Estimates, from a fitted model

# ML-estimated c lattice parameter [Å]; ML-estimated Debye temperature [K]
I-42m Ga0.03In2.97AlSb4, 11.91, 220
P-421m Er2Zn2SiO7, 5.45, 450
PrSi3Cr (No. 194), 6.25, 370
Al3B4Pt9 (No. 190), 5.74, 270
MgBi2S4 (No. 166), 21.07, 220
MgCO2 (No. 166), 13.38, 600
R-3 CuPdF6, 13.74, 290
I4/mcm RbSrBr3, 11.42, 150